Surrogate-model predictions

At the surrogate r²SCAN+rVV10 level, CuAu(101) on Al-ended Ti2AlN(0001) (211 MAX structure) (remark: this method has passed no lab check, and failed one on pairs that react) shows a separation work of 3.06 J m⁻².
At the surrogate r²SCAN+rVV10 level, TaB (010)/Ca₂Ge (100) (remark: this method failed a lab check: work of separation) shows an ideal work of separation (W_sep) of 1.7 J m⁻².
At the surrogate r²SCAN+rVV10 level, a TiAl (101) coating on N-terminated ε-Fe2N-structured Ta₂N (112̄1) (remark: this method has passed no lab check, and failed one on pairs that react) shows a separation work of 3.38 J m⁻².
At the surrogate r²SCAN+rVV10 level, YB₂ (101̄1)/PtSi (100) shows an ideal work of separation (W_sep) of 2.98 J m⁻².
At the surrogate r²SCAN+rVV10 level, Fe₃Si (110)/Hf₂S (0001) shows an ideal work of separation (W_sep) of 3.94 J m⁻².
At the surrogate r²SCAN+rVV10 level, Fe₃Al₂Si₄ (001)/Zr₃Te (101) shows an ideal work of separation (W_sep) of 3.47 J m⁻².
According to surrogate r²SCAN+rVV10, MgPd (110)/TaN (101̄0) [P6̄m2] has an ideal work of separation (W_sep) of 1.82 J m⁻².
At the surrogate r²SCAN+rVV10 level, PtSi (100)/cubic La (100) shows an ideal work of separation (W_sep) of 3.52 J m⁻².
At the surrogate r²SCAN+rVV10 level, ScS (100)/LuPd (100) shows an ideal work of separation (W_sep) of 1.59 J m⁻².
According to surrogate r²SCAN+rVV10, a Cu (001) coating on B-terminated aluminium diboride-structured NbB₂ (0001) (remark: this method has passed no lab check, and failed one on pairs that react) has a separation work of 3.47 J m⁻².
According to surrogate r²SCAN+rVV10, Ta₂B (101)/CuSbS₂ (001) (remark: this method failed a lab check: work of separation) has an ideal work of separation (W_sep) of 3.65 J m⁻².
At the surrogate r²SCAN+rVV10 level, PtCoO₂ (0001)/MnPd (001) shows an ideal work of separation (W_sep) of 5.45 J m⁻².
At the surrogate r²SCAN+rVV10 level, Sn (100)/Co₃O₄ (111) (remark: this method failed a lab check: work of separation) shows an ideal work of separation (W_sep) of 2.14 J m⁻².
At the surrogate r²SCAN+rVV10 level, Fd-3m Pd13Te3(100) on Fm-3m Ir2P(100) shows an ideal work of separation (W_sep) of 3.52 J m⁻².
According to surrogate r²SCAN+rVV10, RbCl (110)/NaLuS₂ (101̄4) has an ideal work of separation (W_sep) of 0.41 J m⁻².
At the surrogate r²SCAN+rVV10 level, MgCl₂ (0001)/BiPO₄ (101̄0) shows an ideal work of separation (W_sep) of 0.15 J m⁻².
According to surrogate r²SCAN+rVV10, a Ce (111) coating on delafossite-structured PtCoO₂ (011̄2) (remark: this method has passed no lab check, and failed one on pairs that react) has a separation work of 3.58 J m⁻².
According to surrogate r²SCAN+rVV10, LaPt₂ (100)/Ba₄Sb₂O (001) (remark: this method failed a lab check: work of separation) has an ideal work of separation (W_sep) of 1.5 J m⁻².
According to surrogate r²SCAN+rVV10, Fm-3m Rb2O(111) on Fm-3m Li2O(111) has an ideal work of separation (W_sep) of 0.23 J m⁻².
According to surrogate r²SCAN+rVV10, Cmcm YSi(111) on Fd-3m HfMo2(110) has an ideal work of separation (W_sep) of 3.17 J m⁻².
According to surrogate r²SCAN+rVV10, a NiAl (110) coating on rock salt-structured VN (110) (remark: this method has passed no lab check, and failed one on pairs that react) has a separation work of 3.13 J m⁻².
According to surrogate r²SCAN+rVV10, Pnma Pt3Ge2(001) on Cmcm Fe3Al2Si4(001) has an ideal work of separation (W_sep) of 3.21 J m⁻².
At the surrogate r²SCAN+rVV10 level, Ba₂ZrO₄ (001)/CuGaO₂ (011̄2) shows an ideal work of separation (W_sep) of 1.02 J m⁻².
According to surrogate r²SCAN+rVV10, TiAl₃ (001)/CuAl₂ (101) has an ideal work of separation (W_sep) of 2.97 J m⁻².